Estimates for ideal, clean interfaces

formula & method & remark & work of separation W_sep [J/m2] \\
\hline
interface between K(110) and YTaO4(−111) (M′-fergusonite type) & surrogate r2SCAN+rVV10 & this method failed a lab check: a work of adhesion's change between two substrates & 0.61 \\
Fe(110) on YB2(10−11) (aluminium diboride structure) & surrogate r2SCAN+rVV10 & this method has passed no lab check, and failed one on pairs that react & 3.83 \\